Learned estimates of DFT results for possibly hypothetical materials (not calculations)

Within ML-r2SCAN, V3Si on SiGe(110) is found to have an energy per unit interface area of 0.96 J m-2.
Cd0.25Mg0.75Te/MgSe0.25Te0.75 on GaSb(110) was studied in ML-HSE06 with spin–orbit coupling (remark: this method failed a lab check), where its conduction band offset E_c(MgSe₀.₂₅Te₀.₇₅) − E_c(Cd₀.₂₅Mg₀.₇₅Te) equals 0.13 eV.
Within ML-r2SCAN+rVV10, body-centered cubic Mo (110) grown on tetragonal Zr₃GeO₈ (101) (remark: this method failed a lab check) is found to have a work of separation of 2.07 J m-2.
A (110) slab of Sc₁₁Ni₄Cu₉ (Cmmm) was studied in ML-r2SCAN, where its surface energy per unit area equals 1.50 J m-2.